- Zr3Pd8Zn in R3m: ML-r²SCAN DOS at EF 0.554 per eV per atom